Surrogate-model predictions for known or invented materials:

At the ML-r2SCAN+rVV10 level, amorphous Si65Co24Ti11 oxide (remark: a learned potential made the glass) shows a Young's modulus of 63 GPa.
At the ML-r2SCAN+rVV10 level, a-HfAlON (23.4 at.% Hf, 12.6 at.% Al, 60.8 at.% O and 3.2 at.% N) (remark: a learned potential made the glass) shows a Young's modulus of 157 GPa.
According to ML-r2SCAN+rVV10, amorphous Hf58Ge31B11 oxide (remark: a learned potential made the glass) has a Young's modulus of 108 GPa.
According to ML-r2SCAN+rVV10, amorphous La45Al42Si13 oxide (remark: a learned potential made the glass) has a Young's modulus of 89 GPa.
At the ML-DFT (r2SCAN) level, Co–Ta–B amorphous alloy (70 at.% Co, 15 at.% Ta and 15 at.% B) (remark: a learned potential made the glass; the modulus is about 15% above a fully relaxed glass's) shows a Young's modulus of 182 GPa.
At the ML-r2SCAN+rVV10 level, amorphous silicon boron aluminum oxide (B/(Si+B+Al) = 0.23, Al/(Si+B+Al) = 0.17) (remark: a learned potential made the glass) shows a Young's modulus of 59 GPa.
According to ML-r2SCAN+rVV10, a-TiAlON (28.8 at.% Ti, 6.8 at.% Al, 58 at.% O and 6.4 at.% N) (remark: a learned potential made the glass) has a Young's modulus of 142 GPa.
According to ML-r2SCAN+rVV10, a-Si–Se–S (40 at.% Si, 13 at.% Se and 47 at.% S) (remark: a learned potential made the glass) has a Young's modulus of 16.8 GPa.
According to ML-r2SCAN+rVV10, amorphous zinc tin gallium oxide (Sn/(Zn+Sn+Ga) = 0.23, Ga/(Zn+Sn+Ga) = 0.21) (remark: a learned potential made the glass) has a Young's modulus of 108 GPa.
According to ML-r2SCAN+rVV10, amorphous zirconium tantalum germanium titanium oxide (Ta/(Zr+Ta+Ge+Ti) = 0.19, Ge/(Zr+Ta+Ge+Ti) = 0.1, Ti/(Zr+Ta+Ge+Ti) = 0.08) (remark: a learned potential made the glass) has a Young's modulus of 121 GPa.
At the ML-r2SCAN+rVV10 level, a-Ge–Sb–Te–Se (9 at.% Ge, 19 at.% Sb, 28 at.% Te and 44 at.% Se) (remark: a learned potential made the glass) shows a Young's modulus of 18.0 GPa.
At the ML-r2SCAN+rVV10 level, amorphous hafnium strontium aluminum zirconium oxide (Sr/(Hf+Sr+Al+Zr) = 0.23, Al/(Hf+Sr+Al+Zr) = 0.15, Zr/(Hf+Sr+Al+Zr) = 0.07) (remark: a learned potential made the glass) shows a Young's modulus of 113 GPa.
At the ML-DFT (r2SCAN) level, Al–Pb–P amorphous alloy (72 at.% Al, 7 at.% Pb and 21 at.% P) (remark: a learned potential made the glass; the modulus is about 15% above a fully relaxed glass's) shows a Young's modulus of 79 GPa.
At the ML-DFT (r2SCAN) level, a-Al–C (27 at.% Al and 73 at.% C) (remark: a learned potential made the glass; the modulus is about 15% above a fully relaxed glass's) shows a Young's modulus of 147 GPa.
At the ML-r2SCAN+rVV10 level, a-SiCaON (29.4 at.% Si, 11.5 at.% Ca, 36.6 at.% O and 22.5 at.% N) (remark: a learned potential made the glass) shows a Young's modulus of 110 GPa.
At the ML-r2SCAN+rVV10 level, amorphous As40Si60 (remark: a learned potential made the glass) shows a Young's modulus of 69 GPa.